ML-r2SCAN with HSE06 band edges predicts that a N dopant on an O site in sillenite-type Bi₁₂GeO₂₀ (at the chemical potential limit most favorable to the defect) (remark: further charges may be stable) has a formation energy with the Fermi level at midgap of 2.73 eV. ML-r2SCAN with HSE06 band edges predicts that a Be dopant on an Al site in cubic Ga₃AlAs₄ (space group P4̄3m) (at the chemical potential limit most favorable to the defect) (remark: further charges may be stable) has a formation energy with the Fermi level at midgap of -0.08 eV. ML-r2SCAN with HSE06 band edges gives a N dopant on an As site in cubic boron arsenide (BAs) (space group F4̄3m) (at the chemical potential limit most favorable to the defect) (remark: further charges may be stable) a formation energy with the Fermi level at midgap of 4.00 eV. an ML model of the study of a defect (r2SCAN, against HSE06's band edges) predicts that a F dopant on a Se site in tetragonal La₂MgO₂Se₂ (space group P4̄m2) (remark: further charges may be stable) has an E_f(defect) at E_F = (E_V + E_C)/2 for the most favorable chemical potentials of 0.13 eV. an ML model of the study of a defect (r2SCAN+rVV10, against HSE06's band edges) gives the H interstitial in monoclinic CdMoPb₃C₄O₁₀ (space group C2/c) (remark: further charges may be stable) an E_f(defect) at E_F = (E_V + E_C)/2 for the most favorable chemical potentials of 1.14 eV. ML-r2SCAN+rVV10 with HSE06 band edges predicts that Cd on Ca's site in Ca5CdSe6 (space group C2/m) (in the growth that favours it most) (remark: further charges may be stable) has a formation energy with the Fermi level at midgap of 0.15 eV. ML-r2SCAN with HSE06 band edges gives a Nb dopant on a Mo site in cubic La₁₂MoO₂₀ (space group I23) (at the chemical potential limit most favorable to the defect) (remark: further charges may be stable) a formation energy with the Fermi level at midgap of 0.35 eV. an ML model of the study of a defect (r2SCAN, against HSE06's band edges) predicts that interstitial Cl in YBiO3 (space group R3c) (remark: further charges may be stable) has an E_f(defect) at E_F = (E_V + E_C)/2 for the most favorable chemical potentials of 2.30 eV. ML-r2SCAN with HSE06 band edges predicts that a vanadium dopant on a Zn site in orthorhombic ZnWO₃F₂ (space group Cmcm) (at the chemical potential limit most favorable to the defect) (remark: further charges may be stable) has a formation energy with the Fermi level at midgap of -1.39 eV. ML-r2SCAN+rVV10 with HSE06 band edges gives a Li dopant on a Be site in tetragonal BeSiS₃ (space group I4̄2d) (at the chemical potential limit most favorable to the defect) (remark: further charges may be stable) a formation energy with the Fermi level at midgap of 0.27 eV. ML-r2SCAN with HSE06 band edges gives interstitial Se in Ba4Nb2SeO12 (space group R3m) (in the growth that favours it most) (remark: further charges may be stable) a formation energy with the Fermi level at midgap of 4.21 eV. ML-r2SCAN with HSE06 band edges gives a Ti dopant on an As site in orthorhombic Hf₇V₂Cu₇Te₃As₇S₇ (space group Pmm2) (at the chemical potential limit most favorable to the defect) (remark: further charges may be stable) a formation energy with the Fermi level at midgap of 2.29 eV. ML-r2SCAN+rVV10 with HSE06 band edges gives a Ni dopant on a Sb site in cubic Ga₇AlSb₈ (space group F4̄3m) (at the chemical potential limit most favorable to the defect) (remark: further charges may be stable) a formation energy with the Fermi level at midgap of 2.17 eV. ML-r2SCAN+rVV10 with HSE06 band edges gives Pm on Ag's site in Ag3NbTe2S2 (space group Cmm2) (in the growth that favours it most) (remark: further charges may be stable) a formation energy with the Fermi level at midgap of 3.32 eV. ML-r2SCAN+rVV10 with HSE06 band edges gives the H interstitial in monoclinic BiSb₃Te₆ (space group Cm) (at the chemical potential limit most favorable to the defect) (remark: further charges may be stable) a formation energy with the Fermi level at midgap of 1.63 eV. ML-r2SCAN with HSE06 band edges gives a C dopant on an As site in monoclinic SrGa₂As₂ (space group P2/m) (at the chemical potential limit most favorable to the defect) (remark: further charges may be stable) a formation energy with the Fermi level at midgap of 1.78 eV.